# ML estimates for materials that may not exist (not simulated directly)

crystal & functional & result \\
\hline
Fm-3m SrTe(100) on Fd-3m Ge(100) & ML-r2SCAN+rVV10 with HSE06 band edges & E$_v$(SrTe) - E$_v$(Ge) -1.38 eV \\
film of Fm-3m BaF$_2$(111) on P6$_3$mc CuI(11-20) & ML-r2SCAN+rVV10 with HSE06 band edges & E$_v$(BaF$_2$) - E$_v$(CuI) -4.31 eV \\